Machine-learning estimates, not calculations

Within ML-HSE06, a nearest-neighbor pair of P on the Ge site and Ag at a Ge site in SiGe, ordered as zinc blende (the real alloy is random) is found to have a binding energy with the Fermi level at the valence band's top of 0.28 eV.
Within estimated HSE06, antimony substituting for aluminum paired with a cobalt interstitial in sapphire (Al2O3) is found to have a reaction energy gain for Sb_Al(0) + Co_i(0) → Sb_Al–Co_i(0) of 1.29 eV.
The La_Hf-Se_O complex in polar orthorhombic HfO2 was studied in ML-estimated HSE06, where its binding energy (positive if they attract) (La_Hf(-1) + Se_O(+2) → La_Hf–Se_O(+1)) equals 0.82 eV.
Within ML-predicted HSE06, a single Ca atom replacing Zr and substitutional Ba on the Zr site on neighbouring sites in monoclinic ZrO2 is found to have a binding energy (positive if they attract) (between neutral defects) of 1.46 eV.